ML-DFT (r2SCAN) predicts that KSrNb2O6F (space group Immm) (remark: without LO-TO splitting) has a highest Γ-point phonon frequency of 920 1/cm.

ML-hybrid DFT (HSE06) gives the (100) surface plane of Cu2HgSiSe4 (space group I-42m, no. 121) (from the bulk band edges) an ionization energy of 5.63 eV.

ML-r²SCAN+rVV10 with HSE06 band edges gives the KHoS2(0001)/YCuO2(11-20) interface (remark: 4f levels left out) an Ev(KHoS2) - Ev(YCuO2) of 0.95 eV.

ML-DFT (r2SCAN) predicts that the (102) surface plane of SrAlGeF (space group P4/nmm, no. 129) has a WF of 3.22 eV.

ML-DFT (r2SCAN) predicts that the crystalline Ni3Ti–Al2O3 interface (remark: a learned potential made the glass) has an unrelaxed interfacial separation energy per unit area of 2.98 J/m².

ML-r²SCAN+rVV10 predicts that Va_Se^{×} in Ba2SrSn2Si2Se (space group Ima2, no. 46) (Se-rich) has a formation enthalpy of 4.62 eV.

ML-r²SCAN+rVV10 gives Mg2CdBr6 (space group C2/m, no. 12) a CBM effective mass of 0.40 m_0.

ML-r²SCAN+rVV10 predicts that the (001) surface of LiLa7Ta7IO32 (space group P1) has an ionization energy of 6.51 eV.